Surrogate-model predictions

At the ML-predicted r2SCAN+rVV10 level, HoRh(110)/LaLuO3(100) (remark: this method failed a lab check: work of separation) shows a work of separation of 1.89 J/m². According to ML-predicted r2SCAN+rVV10, Im-3m Ta(100) on F-43m TbNiSb(110) (remark: this method failed a lab check: work of separation) has a work of separation of 3.09 J/m².